Predictions of a model fitted to DFT for materials that may not exist (not first-principles results)

Nd$_2$GeO$_2$S$_3$ [No. 62] by ML-DFT-r2SCAN → elastic stiffness C33 139 GPa
Zr$_{10}$Ta$_{12}$MnMo [No. 160] by ML-DFT-r2SCAN → elastic stiffness C33 217 GPa
Ti3AlSi2 [P63/mmc] by ML-DFT-r2SCAN → elastic stiffness C33 254 GPa
PdZrF$_6$ [No. 148] by ML-DFT-r2SCAN → elastic stiffness C33 53 GPa
Sc$_7$Cr$_4$C$_{11}$ [No. 62] by ML-DFT-r2SCAN → elastic stiffness C33 314 GPa
Ca$_2$NbCu$_2$Ni$_{12}$Ge$_9$ [No. 156] by ML-DFT-r2SCAN → elastic stiffness C33 201 GPa
Th$_8$FeCu$_2$ [No. 12] by ML-DFT-r2SCAN → elastic stiffness C33 99 GPa
La$_2$CoPtO$_6$ [No. 148] by ML-r2SCAN+U → elastic stiffness C33 230 GPa